Machine-learning estimates, not calculations

Calculations on hexagonal Si₃N₄(101̄0) with a hexagonal YGa₂(101̄1) overlayer with estimated r2SCAN+rVV10 (remark: this method failed a lab check: work of separation) yield a work of separation of 2.52 J/m2.
With estimated r2SCAN+rVV10, we obtain for tetragonal AuBr(001) with an orthorhombic SrHfO₃(101) overlayer a work of separation of 0.4 J/m2.
Calculations on Fm-3m Ir(110) on Fm-3m Al(110) with estimated r2SCAN+rVV10 yield a work of separation of 6.65 J/m2.
With estimated r2SCAN+rVV10, we obtain for a TiN(001)/B-ended ScB₂(112̄1) stack (remark: this method has passed no lab check, and failed one on pairs that react) a work of separation of 2.02 J/m2.
With estimated r2SCAN+rVV10, we obtain for rhombohedral MgTiO₃(0001) with a cubic InTe(110) overlayer (remark: this method failed a lab check: work of separation) a work of separation of 0.69 J/m2.
Calculations on orthorhombic NiSi(111) with an orthorhombic Hf₃AlN(001) overlayer with estimated r2SCAN+rVV10 yield a work of separation of 4.64 J/m2.
Calculations on Cmcm Gd3NbO7(010) on Pmc21 AlGaN2(100) [wurtzite (11-20)] with estimated r2SCAN+rVV10 yield a work of separation of 1.53 J/m2.
Calculations on orthorhombic ZrGe(001) with a cubic Ir(110) overlayer with estimated r2SCAN+rVV10 yield a work of separation of 4.54 J/m2.
Calculations on cubic ZnTe(100) with a rhombohedral Ca₂AsI(101̄4) overlayer with estimated r2SCAN+rVV10 yield a work of separation of 0.93 J/m2.
Calculations on Pm-3m Ti3AlC(110) on R-3c IrF3(10-14) with estimated r2SCAN+rVV10 (remark: this method failed a lab check: work of separation) yield a work of separation of 5.87 J/m2.
Calculations on tetragonal CuAl₂(101) with a TaN(101̄0) (P6̄m2) overlayer with estimated r2SCAN+rVV10 yield a work of separation of 2.15 J/m2.
With estimated r2SCAN+rVV10, we obtain for rhombohedral Bi₄Se₃(0001) with an orthorhombic Co₂Si(001) overlayer a work of separation of 1.81 J/m2.